At the ML-r²SCAN+rVV10 level, cadmium peroxide in Pbca shows an effective mass of a hole (m*h) of 1.11 mₑ.

According to ML-r²SCAN+rVV10, averaged at 300 K, C10H8N12O2Zn2 in C2/c has a mean hole effective mass mh* of 9.1 mₑ.

At the ML-r2SCAN level, BeGa3Ag3Pd3O13 in P-1 shows an effective mass of a hole (m*h) of 3.6 mₑ.

According to ML-r²SCAN+rVV10, averaged at 300 K, PbGaF7 in P21 has a mean hole effective mass mh* of 10.4 mₑ.

At the ML-r²SCAN+rVV10 level, Ca2Mn2Sb2O in P6_3/mmc shows an effective mass of a hole (m*h) of 0.49 mₑ.

At the ML-r²SCAN+rVV10 level, Ge3Ir2S10O40 in C2 shows an effective mass of a hole (m*h) of 23.7 mₑ.

According to ML-r²SCAN+U+rVV10, K2NiPuO6 in I4/mmm has an effective mass of a hole (m*h) of 2.01 mₑ.

At the ML-r²SCAN+rVV10 level, RbGaBiH in P3m1 shows an effective mass of a hole (m*h) of 0.33 mₑ.